Learned estimates of DFT results for materials that may not exist

Ca4AgAu3 (Pmm2) was studied in ML-r2SCAN meta-GGA, where its −ε′/ε″ (633 nm) equals 0.72. Sr2Mg6Au (Immm, #71) was studied in ML-r2SCAN meta-GGA, where its −ε′/ε″ (633 nm) equals 1.35. Ca2Ga3Au4 (P-31m, #162) was studied in ML-r2SCAN meta-GGA, where its −ε′/ε″ (633 nm) equals 0.85. Ca3Ni4Th7 (C2/m) was studied in ML-r2SCAN meta-GGA, where its −ε′/ε″ (633 nm) equals 0.38.